Formula, Space group, Theory, States at the Fermi level [per eV per atom]
Ti2V4Ge3C3, C2/c, ML-r2SCAN, 0.58
V5CrOs6, Cmmm, ML-r2SCAN, 0.8
Ni9ZrHf3Sb5, #2, ML-r2SCAN, 0.50
Sn2Sc12As2P2Se3S3, #123, ML-r²SCAN+rVV10, 0.36
Ga6Cr2Zr3, #59, ML-r2SCAN, 0.46
Al2Au5, #15, ML-r2SCAN, 0.26
RuIr2NiTh2Ba2, #139, ML-r2SCAN, 0.41
Mn7Ga2Ru9W, R-3m, ML-r2SCAN, 0.56
V2Al6Mn8Th, #31, ML-r2SCAN, 0.53
Au2Pd8P, #12, ML-r2SCAN, 0.47
Tc3BaN6, #189, ML-r2SCAN, 0.33
AgIr2Rh6, #12, ML-r2SCAN, 1.2